Q: What does ML-DFT-r2SCAN give for Co17Zr2(0001) (R-3m)?
A: The surface energy per unit area is 2.39 J m⁻².

Task: estimate the ML-DFT-r2SCAN result for Pb/O site exchange in PbWO6Se (P1) (charge: 0).
Answer: defect formation energy E_form of a closely spaced antisite pair 5.30 eV

Task: estimate the ML-HSE06 + spin-orbit coupling result for an InAs/InAs0.1875P0.75Sb0.0625 heterostructure, (110) orientation, at the in-plane lattice constant of AlAs (remark: this method failed a lab check).
Answer: conduction band offset Ec(second layer) − Ec(first layer) 0.31 eV

Q: What does ML-DFT-r2SCAN give for K2LaIO6 (Fm-3m)?
A: The hole eff. mass is 2.85 m_e.

Task: estimate the ML-DFT-HSE06 result for amorphous Sc48Si46Ta3La3 oxide (remark: a learned potential made the glass).
Answer: estimated bandgap with tail states 5.51 eV

Q: What does ML-r²SCAN+rVV10 give for amorphous Ga35As26Se39 (at.%) (remark: a learned potential made the glass)?
A: The modulus of elasticity in tension is 41.6 GPa.

Q: What does ML-DFT-r2SCAN give for Sc2Ge5 (R-3m)?
A: The compression modulus is 83 GPa.

Task: estimate the ML-r²SCAN, quasi-harmonic to first order result for ZnCr2Ge (P21/m).
Answer: direction-averaged linear expansion coefficient αL(300 K) computed with the r2SCAN functional 17.5 ppm/°C

Task: estimate the ML-r²SCAN+rVV10 result for amorphous SiO2–ZnO–HfO2 (46 mol% SiO2, 32 mol% ZnO, 22 mol% HfO2) (remark: a learned potential made the glass).
Answer: modulus of elasticity in tension 86 GPa

Task: estimate the ML model of the study of a defect (r²SCAN, against HSE06's band edges) result for a Cl-on-O substitution (ClO) in SnCa3O (Pm-3m) (remark: further charges may be stable).
Answer: ΔHf of the defect at EF = E_VBM + Eg/2 in its most favorable growth limit 1.46 eV

Task: estimate the ML-r²SCAN+rVV10 result for monolayer WS2 on a Cu (100) electrode.
Answer: work of separation without relaxation 0.95 J m⁻²

Task: estimate the ML-DFT-r2SCAN result for Nb6ZrGe(100) (Pm-3).
Answer: E_vac − EF 3.79 eV